formula & symmetry & method & estimated energy gap [eV] \\
\hline
NaTl2PaF8 & I-4m2 & ML-HSE & 4.35 \\